Approximate values: calculated results with some random noise added.

For cadmium sitting on gallium or indium sites where the In0.5Ga0.5P layer meets the underlying GaAs(001) (sheet concentration of 0.78×10¹⁴ atoms/cm²), approximate r2SCAN meta-GGA gives the ΔE_seg (In0.5Ga0.5P bulk → interface) as about -0.12 eV.
Result for wide sample 1 of the Si0.5Ge0.5/amorphous Ti0.50(Si,Ge)0.50 junction with Ge replaced by S at site 8 of atomic plane 2 (neighbour shell of 1 Ti, 1 Ge and 2 Si), approximate r2SCAN (VASP, relaxed) level, segregation energy with respect to a bulk site: about -1.82 eV.
According to approximate r2SCAN+rVV10, the work of separation per unit area for the monoclinic SrGeO3(11-1)/orthorhombic SrH2(100) interface equals 0.8 J m⁻².
Note that the approximate HSE06 + SOC conduction band offset of Hg0.375Cd0.625S0.375Se0.625 with respect to ZnS0.0625Te0.9375 for the junction between ZnSTe (Te content 93.75%) and Hg0.375Cd0.625S0.375Se0.625 (substrate: GaSb(001)) is about -1.5 eV.
Result for C in place of N at the interface of Al0.25Ga0.75N on GaN(0001) (2.85×10¹⁴ per cm²), approximate HSE06 hybrid DFT level, ΔE_seg (Al0.25Ga0.75N bulk → interface): about -0.38 eV.
Property: grain boundary segregation energy for the lowest-energy site; system: Re solute in hcp Co at 500 K; approximate r2SCAN meta-GGA value: about -0.23 eV.
Going by approximate HSE06 hybrid DFT, the migration barrier in all three dimensions for vacancy-mediated Al diffusion on the Ti sublattice in rutile TiO2 (5- charge state) (remark: The guest and the vacancy have formal charges of one sign, so they may repel, and be kept together only by the definition) should be 1.25 eV.
Note that the approximate r2SCAN meta-GGA ΔE_seg (Al0.5Ga0.5As bulk → interface) for tin sitting on aluminum or gallium sites where the Al0.5Ga0.5As layer meets the underlying GaAs(001) (sheet concentration of 1.56×10¹⁴ atoms/cm²) is 0.06 eV.
The approximate r2SCAN with HSE06 band edges result for the Schottky barrier Φp of Ta2C on ZnO(10-10) (remark: this method failed its lab check) is 2.68 eV.
The value we adopt for the approximate r2SCAN+rVV10 with HSE06 band edges valence band offset of ZrNI with respect to PbI2 of PbI2 on ZrNI (remark: this method failed a lab check: barrier for holes) is about 1.13 eV.
Next is the (Nb_Mo–v_S) defect complex in 2H-MoS2, where approximate HSE06 hybrid DFT puts the Eb (neutral defects, positive means attraction) at -0.06 eV.
The segregation energy with respect to a bulk site for substitutional C on Ge site 24 (7 Ti neighbors) in the amorphous Ti0.50(Si,Ge)0.50 contact layer on Si0.5Ge0.5 (wide sample 6), according to approximate r2SCAN (Ansatz, on VASP's structure), is -0.41 eV.
[approximate HSE06 hybrid DFT] The ΔE for impurity transfer (bulk Si → bulk Si0.5Ge0.5) for Bi replacing Ge or Si at the interface between Si0.5Ge0.5 and the Si(001) substrate (sheet concentration of 1.69×10¹⁴ atoms/cm²) (remark: the alloy is an ordered stand-in) is about -0.04 eV.
In approximate HSE06 hybrid DFT, the valence band offset of Si with respect to Si0.75Ge0.25 associated with the interface of Si on Si0.75Ge0.25(001) (remark: the alloy is an ordered stand-in) is about -0.02 eV.
